Output of a DFT surrogate for real and hypothetical materials (not simulated directly).

[ML-r²SCAN+rVV10] film of hexagonal TaS2(0001) on rhombohedral CrCl3(0001): shortest distance across = 3.54 Å
[ML-r²SCAN] Ca5InMg2 [Pbam]: wavelength (dip in reflectance) = 467 nm
[ML-r²SCAN+rVV10] film of hexagonal MgB2(10-11) on cubic Al(111): contact potential = -0.56 eV
[ML-r²SCAN] AlCa2Ir2Mg3 [Cm]: colour CIELAB (L*) = 79.6
[ML-r²SCAN] Au9FeRu2 [Pm-3n]: bulk over shear modulus = 5.12
[ML-r²SCAN] GeY2 [P312]: interband ε2 (3 eV) = 11.7
[ML-r²SCAN] AlLa6Pt3Ru2Y [P1]: interband ε2 (1.5 eV) = 25.8
[ML-r²SCAN+rVV10] film of rhombohedral RbNdS2(10-14) on trigonal Te(10-10): shortest distance across = 3.04 Å